Throughout this document, values are a machine-learned model's estimates of what the named functional would produce, not calculations or measurements. Some random noise has been added.

Using ML-estimated r2SCAN, we find that the interface segregation energy (lowest-energy interface site minus semiconductor bulk site) for the Co interstitial at the interface between Pd3Pb and SiGe(001) (remark: an idealized interface) is about -1.9 eV.
The segregation energy (best interface site versus semiconductor bulk, negative values favour pile-up) for substitutional Sn sitting between the Zr2Ag film and the Si(001) surface (remark: an idealized interface), according to ML-estimated r2SCAN, is about -0.69 eV.
Using ML-estimated r2SCAN, we find that the segregation energy (minimum dopant energy over interface sites minus its energy within the semiconductor) for interstitial Ru at the interface between ScNi2Ga and Si(110) (remark: an idealized interface) is about -2.6 eV.
The entry for interstitial Zr located at the Si(001)/La2Ni3 (relaxed from COD 1540869) boundary (remark: an idealized interface) records the ML-estimated r2SCAN interfacial segregation energy as -1.9 eV.
We consider interstitial Ag at the interface of Si(110) with an overlayer of Ti2AlN (remark: an idealized interface), for which the ML-estimated r2SCAN interface segregation energy (referenced to the dopant inside the semiconductor, negative if the best interface site attracts it) is -2.82 eV.
In ML-estimated r2SCAN, the segregation energy per atom (most stable interface position minus a position inside the semiconductor) associated with substitutional C at the Si(111) face beneath a layer of Y (remark: an idealized interface) is -0.44 eV.
